Approximate values from a learned model.

1. Y3LaIr8 in R3m: ML-r2SCAN meta-GGA shear modulus 80 GPa
2. NaAlSn4Ge in P1: ML-r2SCAN+rVV10 shear modulus 24.8 GPa